Estimates from a network trained on simulations for materials that may not exist (not calculations)

| Crystal | Symmetry | Case | Functional | Remark | Ionization potential (IP) [eV] |
|---|---|---|---|---|---|
| Bi3Sc3W2Se13 | P312 | (0001) surface | ML-r2SCAN+rVV10 | - | 5.66 |
| Be2ClO3Sc | P-42_1m | (001) surface | ML-r2SCAN+rVV10 | - | 7.98 |
| Se24Si3Sn8Zr | C2 | (100) surface | ML-r2SCAN+rVV10 | - | 5.91 |
| Ge2N6Zn3Zr | Pna2_1 | (100) surface | ML-DFT-r2SCAN | - | 5.28 |
| CaPSY | Pmmn | (010) surface | ML-r2SCAN+rVV10 | - | 4.07 |
| Cs2BiAgF6 (cesium bismuth silver fluoride) | Fm-3m | (311) surface | ML-DFT-r2SCAN | - | 4.96 |
| Ag8Br40Fe7GaK8 | P-1 | (112) surface | ML-DFT-r2SCAN | - | 6.11 |
| B2HfO8TlY | P2_1 | (101) surface | ML-DFT-r2SCAN | - | 6.68 |
| Mg2Zr5O12 (magnesium zirconium oxide) | P-1 | (112) surface | ML-r2SCAN+rVV10 | - | 6.95 |
| Cu3MgFeGeO6 | C2 | (001) surface | ML-DFT-r2SCAN | - | 4.64 |
| ZnMgCrF7 (zinc magnesium chromium fluoride) | P2_1/c | (10-2) surface | ML-r2SCAN+U | - | 7.74 |
| Cd2O6SbSc | P2_1/c | (100) surface | ML-DFT-r2SCAN | - | 6.44 |
| Ga4Sb2SeSn | I-4 | (110) surface | ML-DFT-r2SCAN | - | 4.77 |
| Cd2HgSeTe2 | P2/m | (102) surface | ML-r2SCAN+rVV10 | - | 5.54 |
| Ra2Si (radium silicide) | Fm-3m | (111) surface | ML-DFT-r2SCAN | - | 1.86 |
| Y4PdO8 (yttrium palladium oxide) | Cmmm | (110) surface | ML-r2SCAN+U+rVV10 | - | 4.57 |
| Sr2Si2Sn6GeO20 | P-1 | (001) surface | ML-DFT-r2SCAN | - | 6.00 |
| CsMgCl3 (cesium magnesium chloride) | P6_3/mmc | (10-10) surface | ML-r2SCAN+rVV10 | - | 6.53 |
| ZnGa2SnN4 | Pc | (010) surface | ML-DFT-r2SCAN | - | 5.56 |
| BeCu2S2Se2Si | C2 | (100) surface | ML-DFT-r2SCAN | - | 4.79 |
| LiCrNpS4 | Imma | (121) surface | ML-DFT-r2SCAN | - | 5.27 |
| As2O5 | C2/c | (10-1) surface | ML-DFT-r2SCAN | - | 8.38 |
| LiCuO2 (lithium copper oxide) | C2/m | (10-1) surface | ML-r2SCAN+U | - | 6.50 |
| TmVO4 | I41/amd | (100) surface | ML-DFT-r2SCAN | 4f levels left out | 7.68 |
| Cr2TiO8 (chromium titanium oxide) | C2/c | (111) surface | ML-DFT-r2SCAN | - | 8.66 |
| GeS | R-3m | (10-14) surface | ML-r2SCAN+rVV10 | - | 4.71 |
| RbBaVS4 (rubidium barium vanadium sulfide) | Pnma | (001) surface | ML-r2SCAN+rVV10 | - | 4.78 |
| CaN6 | Fddd | (011) surface | ML-DFT-r2SCAN | - | 6.66 |
| MgLu2S4 (magnesium lutetium sulfide) | Pnma | (011) surface | ML-DFT-r2SCAN | - | 6.19 |
| K2O12Pt3Sb2 | P-1 | (001) surface | ML-r2SCAN+rVV10 | - | 4.20 |
| K2Ni3S4 (potassium nickel sulfide) | Fddd | (100) surface | ML-DFT-r2SCAN | - | 3.61 |
| Ag4Ba2Ge4Se3Te5 | Pnma | (010) surface | ML-DFT-r2SCAN | - | 4.75 |